All values below are estimates from a machine-learned model of what the named method would give, not calculations or measurements. Some random noise has been added.

ML-r²SCAN | interstitial lithium at an interface site in the YRh2/SiGe (001) stack (remark: an idealized interface) | best-site segregation energy | -0.6 eV
Going by ML-r²SCAN, the dopant segregation energy (positive if the dopant prefers the semiconductor interior to every interface site) for sulfur on a host lattice site at the junction of Nb and Ge (001) (remark: an idealized interface) should be about -3.95 eV.
Estimated bulk-to-interface transfer energy (dopant energy at the best interface site minus that in the semiconductor) for the Na_i defect at the interface that Si (001) forms with NbC (remark: an idealized interface) (ML-r²SCAN): about -0.5 eV.
The short answer is that the ML-r²SCAN segregation energy (best interface site versus semiconductor bulk, negative values favour pile-up) for an extra sulfur atom between lattice sites sitting between the ErBi film and the Si (110) surface (remark: an idealized interface) is -4.00 eV.
[ML-r²SCAN] The segregation energy for phosphorus substituting for Ge at an interface site in the Ti2Pd/Ge (111) stack (remark: an idealized interface) is -1.3 eV.
Result for the alpha-FeSi2/SiGe (001) heterointerface hosting an extra fluorine atom between lattice sites (remark: an idealized interface), ML-r²SCAN level, best-site segregation energy (interface minus semiconductor interior): -2.7 eV.
ML-r²SCAN puts the interfacial segregation energy for an extra zinc atom between lattice sites at the buried interface of a-Y2O3-covered Si (001) (remark: an idealized interface; a learned potential made the glass) at about -0.9 eV.
For one carbon atom in place of a host Si atom at the interface that Si (111) forms with Er (hcp) (remark: an idealized interface), the ML-r²SCAN segregation energy (negative when the best interface site is more stable than a site inside the semiconductor) is -0.9 eV.
If you need the dopant segregation energy for the Os (hcp)/Si (001) interface with the chlorine interstitial (remark: an idealized interface), ML-r²SCAN gives about -3.01 eV.
For hafnium at an interstitial site in the interfacial region of Ru/Ge (001) (remark: an idealized interface), the ML-r²SCAN segregation energy (energy change on moving the dopant from inside the semiconductor to its most stable interface site) is -3.30 eV.
The ML-r²SCAN value of the segregation energy (minimum dopant energy over interface sites minus its energy within the semiconductor) for the ZrSi2/Ge (111) interface with a single scandium interstitial (remark: an idealized interface) is -2.3 eV.
The ML-r²SCAN result for the segregation energy (negative when the best interface site is more stable than a site inside the semiconductor) of a single phosphorus atom replacing Ge sitting between the La film and the Ge (001) surface (remark: an idealized interface) is -3.03 eV.
